Rough figures, taken from calculations and perturbed at random

At the approximate r2SCAN level, N atom at an interstitial site in charge state +1 in Ga2O3 [C2/m] (β-phase, unpaired electrons: 2) (remark: If the spin changes on the way, to 0 unpaired electrons, the barrier in r2SCAN could be as low as 1.16 eV, or lower if opposite spins part; If the spin changes on the way, to 0 unpaired electrons, the barrier in HSE06 could be as low as 1.17 eV, or lower if opposite spins part; In r2SCAN, in the smaller cell, this record's own spin lies at only 1.11 eV at the highest saddle of the path with 0 unpaired electrons) shows an activation energy for migration (along [0 1 0]) of 2.27 eV. At the approximate HSE06 level, the C_Si substitutional defect and one Ga atom in place of a host Si atom on neighbouring sites in diamond cubic Si shows a binding energy with pair and constituents neutral of 0.84 eV. According to approximate HSE06, a nearest-neighbor pair of a vacant oxygen site and a W_Hf substitution in m-HfO2 has an energy of the +2/+1 transition below the conduction band bottom of 1.82 eV. According to approximate HSE06, a vacant O site immediately neighbouring the Ga monovacancy in crystalline InGaZnO4, with Ga and Zn ordered in rows has a transition level above valence band (0/-1) of 1.39 eV.